Approximate values: calculated results with some random noise added.

If approximate r2SCAN with HSE06 band edges is used for Zr5Pb3 on ZnSe(001) (remark: this method failed its lab check), the resulting Ec − EF at the interface is about 0.36 eV.
Using approximate r2SCAN+rVV10 with HSE06 band edges, we find that the Ec − EF at the interface for a Ga (010)/rutile-type TiO2 (100) stack is about 0.5 eV.
The approximate r2SCAN with HSE06 band edges functional places the Ec − EF at the interface for the interface between PdIn and ZnO (10-10) (remark: this method failed its lab check) at about 0.55 eV.
The approximate r2SCAN+rVV10 with HSE06 band edges Ec − EF at the interface for a TiSi2 (021) (Cmcm)/HfS2 (0001) (P-3m1) stack (remark: this method failed a lab check: a barrier's change between two metals on one substrate) is 0.3 eV.
